Estimated by a model fitted to DFT

[ML-r2SCAN+rVV10] P63/mmc Mo2GaC(10-10) on F-43m ScPdSb(100) (remark: this method failed a lab check: work of separation): work of separation = 1.6 J/m²
[ML-r2SCAN+rVV10] iridium(100)/Ba2Nb5O9(001) interface: work of separation = 2.5 J/m²
[ML-r2SCAN+rVV10] platinum silicide (011)/iron(100) interface: work of separation = 3.5 J/m²
[ML-r2SCAN+rVV10] Zr5Al3C(10-10)/hexagonal copper aluminum oxide (10-10) interface (remark: this method failed a lab check: work of separation): work of separation = 1.6 J/m²